Machine-learning estimates, not calculations

Crystal  Functional  Remark  Work of separation (WoS) [J m-2]
hexagonal WC(10-10) grown on orthorhombic BiNbO4(110)  estimated r²SCAN+rVV10  this method failed a lab check: work of separation  1.01
trigonal MgBr2(0001) grown on rhombohedral YOF(0001)  estimated r²SCAN+rVV10  -  0.29